Machine-learning estimates, not calculations

Q: What does ML-r2SCAN+rVV10 give for tetragonal HfSiS(001) on a cubic NaF(100) substrate (remark: this method failed a lab check: work of separation)?
A: The interface separation energy is 0.3 J m⁻².

Task: estimate the ML-r2SCAN+rVV10 result for tetragonal MoO2(100) on a B35 CoSn(20-21) substrate.
Answer: interface separation energy 1.6 J m⁻²

Q: What does ML-r2SCAN+rVV10 give for P63/mmc Ti(0001) on Fm-3m Cs2TeBr6(111) (remark: this method failed a lab check: work of separation)?
A: The interface separation energy is 1.8 J m⁻².

Q: What does ML-r2SCAN+rVV10 give for cubic PbF2(111) on a trigonal Tm2O2S(0001) substrate?
A: The interface separation energy is 1 J m⁻².

Q: What does ML-r2SCAN+rVV10 give for cubic Mo3Si(110) on a face-centered cubic Ac(111) substrate?
A: The interface separation energy is 3 J m⁻².

Q: What does ML-r2SCAN+rVV10 give for Fm-3m PaAs(100) on P63mc CdS(10-10) (remark: this method failed a lab check: work of separation)?
A: The interface separation energy is 1.1 J m⁻².

Q: What does ML-r2SCAN+rVV10 give for fluorite-type DyH2(111) on an α-Tl(0001) substrate?
A: The interface separation energy is 1.1 J m⁻².

Task: estimate the ML-r2SCAN+rVV10 result for Fe(110) on top of Nb2C(01−12) (anti-CdI2 structure) (remark: this method has passed no lab check, and failed one on pairs that react).
Answer: work of interfacial separation per unit area 3.7 J m⁻²

Q: What does ML-r2SCAN+rVV10 give for I4/mmm NbGa3(001) on P-4m2 Ga2AsP(112) [zincblende (110)] (remark: this method failed a lab check: work of separation)?
A: The interface separation energy is 1.7 J m⁻².

Q: What does ML-r2SCAN+rVV10 give for tetragonal Nb3Si2(111) on an orthorhombic ScGe2(010) substrate?
A: The interface separation energy is 3.4 J m⁻².

Task: estimate the ML-r2SCAN+rVV10 result for cubic CaS(100) on a cubic CuBr(110) substrate.
Answer: interface separation energy 0.4 J m⁻²

Task: estimate the ML-r2SCAN+rVV10 result for cubic ZrC(100) on a body-centered cubic Li(110) substrate.
Answer: interface separation energy 1.4 J m⁻²

Task: estimate the ML-r2SCAN+rVV10 result for L12 VRh3(111) on a TiO2(101) (P4_2/mnm) substrate (remark: this method failed a lab check: work of separation).
Answer: interface separation energy 2.2 J m⁻²

Task: estimate the ML-r2SCAN+rVV10 result for P63/mmc V2AlC(0001) on P63/mmc Cd(0001).
Answer: interface separation energy 3.1 J m⁻²

Task: estimate the ML-r2SCAN+rVV10 result for Zr(0001) on top of Ta2O5(100) (B-type pentoxide structure) (remark: this method failed a lab check: a work of adhesion's change between two substrates).
Answer: work of interfacial separation per unit area 3.1 J m⁻²

Task: estimate the ML-r2SCAN+rVV10 result for orthorhombic PdGe(101) on a cubic Yb(111) substrate.
Answer: interface separation energy 2.7 J m⁻²

Q: What does ML-r2SCAN+rVV10 give for Cmcm ScGe(111) on I4/mmm Pt2Si(112)?
A: The interface separation energy is 2.5 J m⁻².

Q: What does ML-r2SCAN+rVV10 give for Os(0001) on top of CaZrO3(001) (orthorhombic perovskite structure) (remark: this method failed a lab check: a work of adhesion's change between two substrates)?
A: The work of interfacial separation per unit area is 1.7 J m⁻².

Q: What does ML-r2SCAN+rVV10 give for Pnma PdSi(101) on I-42d AgGaSe2(101) (remark: this method failed a lab check: work of separation)?
A: The interface separation energy is 1.1 J m⁻².

Task: estimate the ML-r2SCAN+rVV10 result for hexagonal YSi2(10-10) on a rhombohedral MgAl2Se4(0001) substrate (remark: this method failed a lab check: work of separation).
Answer: interface separation energy 0.3 J m⁻²

Task: estimate the ML-r2SCAN+rVV10 result for hexagonal AlB2(0001) on an orthorhombic Ag2SeO4(001) substrate (remark: this method failed a lab check: work of separation).
Answer: interface separation energy 4.8 J m⁻²

Q: What does ML-r2SCAN+rVV10 give for cubic V3Sb(110) on a rhombohedral GeTe(11-20) substrate (remark: this method failed a lab check: work of separation)?
A: The interface separation energy is 3.7 J m⁻².

Q: What does ML-r2SCAN+rVV10 give for P-4m2 HgCdTe2(100) [zincblende (110)] on Pm-3m RbGeI3(110)?
A: The interface separation energy is 0.2 J m⁻².

Q: What does ML-r2SCAN+rVV10 give for Cmcm ZrSi2(001) on P4/mbm Mo3B2(100)?
A: The interface separation energy is 4.4 J m⁻².

Q: What does ML-r2SCAN+rVV10 give for I4/m Ti4O5(100) on Fm-3m Pt(110)?
A: The interface separation energy is 4.3 J m⁻².

Q: What does ML-r2SCAN+rVV10 give for cubic SrTiO3(100) on an orthorhombic ThSe2(100) substrate?
A: The interface separation energy is 0.4 J m⁻².

Q: What does ML-r2SCAN+rVV10 give for Pnma SrY2O4(001) on Immm K2PtS2(001)?
A: The interface separation energy is 0.5 J m⁻².

Q: What does ML-r2SCAN+rVV10 give for cubic Sc3InN(100) on a trigonal SrMg2N2(0001) substrate (remark: this method failed a lab check: work of separation)?
A: The interface separation energy is 1.6 J m⁻².

Q: What does ML-r2SCAN+rVV10 give for P63/mmc AuSn(0001) on P21/c BaO2H2(001) (remark: this method failed a lab check: work of separation)?
A: The interface separation energy is 0.6 J m⁻².

Q: What does ML-r2SCAN+rVV10 give for hexagonal WC(10-10) on an α-Ta(111) substrate?
A: The interface separation energy is 5.1 J m⁻².

Task: estimate the ML-r2SCAN+rVV10 result for CrB-type NiB(010) on a tetragonal CaO2(001) substrate (remark: this method failed a lab check: work of separation).
Answer: interface separation energy 0.8 J m⁻²

Task: estimate the ML-r2SCAN+rVV10 result for hexagonal MoC(11-20) on a hexagonal Co(0001) substrate.
Answer: interface separation energy 4.1 J m⁻²